| crystal | space group | case | theory | remark | result |
|---|---|---|---|---|---|
| amorphous aluminum titanium oxide (Ti/(Al+Ti) = 0.09) | - | - | ML-r²SCAN+rVV10 | a learned potential made the glass | Young's modulus (Y) 160 GPa |
| Na2AgAlAs2 | Ibam | (101) surface, from the bulk band edges | ML-r²SCAN+rVV10 | - | ionization potential (IP) 3.8 eV |